* Ti6Fe5 (Immm): ML-DFT-r2SCAN formation energy -0.12 eV/atom